Cu₂BeSiS₄ [I4̄2m], at 300 K / ML-r2SCAN meta-GGA / frequency below which phonons contribute 50% of κ_L 49.6 1/cm
Cr₂Te₃ (chromium telluride) [P3̄1c], (0001)-oriented surface / ML-r2SCAN meta-GGA / average surface stress (f_xx + f_yy)/2 (positive in tension) 0.34 N/m
La8Pt16RhN2 [Amm2] / ML-r2SCAN meta-GGA / visible light transmittance of a 10 nm film 23.8 %
La2Pd3Si [Pmm2] / ML-r2SCAN meta-GGA / electrical resistivity times electron mean free path (ρ·λ) for transport along the best axis 16.6 ×10⁻¹⁶ Ω m²
AgCoSe₂ (silver cobalt selenide) [R3̄m] / ML-r2SCAN meta-GGA / Young's modulus E 67 GPa
ScFe2La2C [I4/mmm] / ML-r2SCAN meta-GGA / average interband ε₂ between 800 and 2500 nm 30.7
Sr2Ir3InSn4 [P-4m2] / ML-r2SCAN meta-GGA / imaginary dielectric function ε_2 (interband only) at 0.5 eV 68
SrGa₂F₆ (strontium gallium fluoride) [P3̄1m] / ML-r2SCAN+U and HSE06 / ionic part of the relative permittivity 5.4
Cs2AuCl5 [Cmmm] / ML-r2SCAN+rVV10 / density 4.18 g/cm3
RhPtCa2 [P4/mmm] / ML-r2SCAN meta-GGA / electronic DOS at the Fermi energy 0.360 per eV per atom
FeGd₂O₄ (iron gadolinium oxide) [C2/c] / ML-r2SCAN+U / magnetic moment 0.000 μ_B/atom
CaMn3ZnRu5 [I-4] / ML-r2SCAN meta-GGA / lateral contraction ratio ν 0.317
Mo-Au-Ni compound MoAu₈Ni₂ [C2/m] / ML-r2SCAN meta-GGA / bulk resistivity × electron mean free path 19.1 ×10⁻¹⁶ Ω m²
MgGa₂SnN₄ (magnesium gallium tin nitride) [P2/c] / ML-r2SCAN meta-GGA / average phonon frequency 394 1/cm
LaAlN₂ (lanthanum aluminum nitride) [P2₁/c] / ML-revTPSS / estimated minimum vertical gap between the valence and conduction bands 2.37 eV
ordered Si₂Sb₀.₅As₂.₅ [I4/mmm] / ML-r2SCAN meta-GGA / reflectivity (633 nm) 61.1 %